Output of a DFT surrogate for real and hypothetical materials (not calculations):

crystal	symmetry	functional	bulk modulus B [GPa]
monoclinic PdBa$_{6}$As$_{2}$	C2/m	ML-r²SCAN+rVV10	12.4
TaTiNb10SiC7	P2/m	ML-r²SCAN	236
trigonal Mn$_{2}$CoCsO$_{6}$	P$\bar{3}$1m	ML-r²SCAN+U	66
monoclinic Rh$_{3}$Al$_{6}$Y	C2/m	ML-LDA	140